These calculated values have been blurred a little, so none is exact

Q: What does approximate hybrid DFT (HSE06) give for the Nb-Al pair (Nb_Hf–Al_Hf) in baddeleyite-type HfO₂?
A: The transition level below conduction band (-1/-2) is 0.75 eV.

Q: What does approximate hybrid DFT (HSE06) give for Ga on Al's site next to N on O's site in alpha-Al2O3 (space group R-3c)?
A: The transition level below conduction band (+2/+1) is 6.66 eV.